- Hf3Zr2Ga3 (P6_3/mcm, no. 193): ML-r²SCAN B_0 120 GPa
- Hf3Sc3In2N2 (Ima2, no. 46): ML-r²SCAN B_0 122 GPa